Surrogate-model predictions

surrogate hybrid DFT (HSE06) run on cubic indium oxide, N-on-O substitution complexed with vanadium in an interstitial position finished: complex binding energy (energy cost of separating the pair) for (N_O–vanadiumᵢ)•• from N_O′ + vanadiumᵢ••• = 2.02 eV
ML-hybrid DFT (HSE06) run on 4H-silicon carbide, nearest-neighbor I_Si–Liᵢ pair (remark: shallow levels aren't counted) finished: charge-state transition level (+/0) referenced to the VBM = 1.98 eV
surrogate hybrid DFT (HSE06) run on zinc blende SiGe, nearest-neighbor Se_Si–Fᵢ pair, ordered alloy (remark: shallow levels aren't counted) finished: charge-state transition level (0/−) referenced to the VBM = 0.96 eV
surrogate hybrid DFT (HSE06) run on wurtzite beryllium oxide, interstitial P (Pᵢ) diffusion, charge state -1 finished: migration barrier = 1.5 eV
ML-hybrid DFT (HSE06) run on GaAs (gallium arsenide), nearest-neighbor In_Ga–Ta_Ga pair (remark: shallow levels aren't counted) finished: charge-state transition level (2+/+) referenced to the VBM = 0.6 eV
ML-hybrid DFT (HSE06) run on cubic diamond (carbon), nearest-neighbor N_C–Kᵢ pair (remark: shallow levels aren't counted) finished: charge-state transition level (+/0) referenced to the VBM = 2.76 eV
surrogate DFT (r2SCAN) run on CdTe (cadmium telluride), interstitial Si (Siᵢ) diffusion, charge state 0 finished: migration barrier = 0.58 eV
estimated DFT (r2SCAN) run on Al2O3 (C2/m), As migration by the interstitial mechanism, θ-phase, charge +5 finished: migration barrier = 2.2 eV